Machine-learning estimates, not calculations

compound; functional; ideal work of separation [J m⁻²]
film of cubic GaAs(110) on tetragonal BaTiO3(100); ML-estimated r²SCAN+rVV10; 0.54